# Learned estimates of DFT results (not first-principles results)

Crystal  Space group  Theory  Upper limit of the phonon spectrum [cm⁻¹]
AlCa₂O₆Sb  Cmcm  ML-r2SCAN+U  832
CaIrO₆Pt  P-31c  ML-r2SCAN  685
La3Lu3In2O12  R-3  ML-r2SCAN  631
CuGeO3  R-3  ML-r2SCAN  895
BeMg₂O₃  P6₁  ML-r2SCAN  915
chloraluminite (AlCl₃·6H₂O)  -  ML-r2SCAN  3768
As₄Ba₃Cs₄  Immm  ML-r2SCAN  188
Cu₂HfSSeTe  C2/m  ML-r2SCAN  332
CdTlZr₂  P4/mmm  ML-r2SCAN  195
CH₅FO₄PBi  P2₁2₁2₁  ML-r2SCAN+rVV10  3382
As₃In₅S₆Se₉Sr₁₂  P-1  ML-r2SCAN  323
FeGa₂MgTi₂  Immm  ML-r2SCAN  331